Machine-learning estimates for real and hypothetical materials

We ran ML-r2SCAN+rVV10 on Ga2 Ge1 P4 Zn1 in P1, no. 1 (remark: without LO-TO splitting) and found that its ω_max(Γ) is 399 cm^-1.
We ran ML-r2SCAN+rVV10 on Ba3CeTi2As3P3 in P-1 (remark: without LO-TO splitting) and found that its ω_max(Γ) is 394 cm^-1.
When Ge1 Se16 Zn14 in P4122, no. 91 is calculated with ML-r2SCAN+rVV10 (remark: without LO-TO splitting), the ω_max(Γ) is 258 cm^-1.
When C6 Si2 Sr1 in Fmm2, no. 42 is calculated with ML-DFT (r2SCAN) (remark: without LO-TO splitting), the ω_max(Γ) is 1533 cm^-1.
When Ag5 Cu1 in C2/m, no. 12 is calculated with ML-DFT (r2SCAN) (remark: without LO-TO splitting), the ω_max(Γ) is 187 cm^-1.
When Ba6 Ge10 Hg1 O27 in P21/c, no. 14 is calculated with ML-DFT (r2SCAN) (remark: without LO-TO splitting), the ω_max(Γ) is 885 cm^-1.
When CdS2O3·2H2O in P21/c, no. 14 is calculated with ML-r2SCAN+D4 (remark: without LO-TO splitting), the ω_max(Γ) is 3625 cm^-1.
When ordered Zn0.75Mg0.25Se in P2/c, no. 13 is calculated with ML-r2SCAN0 (remark: without LO-TO splitting), the ω_max(Γ) is 292 cm^-1.
We ran ML-DFT (r2SCAN) on Al15 Mg4 N35 Si13 in P3m1, no. 156 (remark: without LO-TO splitting) and found that its ω_max(Γ) is 1039 cm^-1.
We ran ML-r2SCAN+U on Mg1 Ni9 O10 in P-1, no. 2 (remark: without LO-TO splitting) and found that its ω_max(Γ) is 545 cm^-1.
When Si3 Ti1 in P4/nmm, no. 129 is calculated with ML-DFT (r2SCAN) (remark: without LO-TO splitting), the ω_max(Γ) is 442 cm^-1.
We ran ML-DFT (r2SCAN) on Ag1 Hf1 In1 S4 in Cm, no. 8 (remark: without LO-TO splitting) and found that its ω_max(Γ) is 351 cm^-1.
When Ba5 Bi2 Ge1 in Pnma, no. 62 is calculated with ML-r2SCAN+rVV10 (remark: without LO-TO splitting), the ω_max(Γ) is 143 cm^-1.
We ran ML-r2SCAN+rVV10 on Rb3GdI6 in C2 (remark: without LO-TO splitting) and found that its ω_max(Γ) is 142 cm^-1.
When Ac2 O12 W3 in C2/c, no. 15 is calculated with ML-DFT (r2SCAN) (remark: without LO-TO splitting), the ω_max(Γ) is 959 cm^-1.
When α-Mn2SiO4 is calculated with ML-r2SCAN+U (remark: without LO-TO splitting), the ω_max(Γ) is 956 cm^-1.